Crystal, Space group, Functional, Absorptive part ε2 of the complex permittivity for 633 nm light
Al4CuLi, I4/mmm, ML-DFT (r2SCAN), 39.0
In18La5Pt2, P-4m2, ML-DFT (r2SCAN), 25.5
Ba7Y9Ge18Ir3Pd14, R3c, ML-DFT (r2SCAN), 15.3
Ge2SnTb, Immm, ML-DFT (r2SCAN), 26.1
Ni2TiAl, Pmma, ML-DFT (r2SCAN), 18.7
AuBaPt2Te6, Cmmm, ML-DFT (r2SCAN), 15.6
BCu3Y, P4mm, ML-DFT (r2SCAN), 12.2
AlPt5Zn6, P2/m, ML-DFT (r2SCAN), 12.3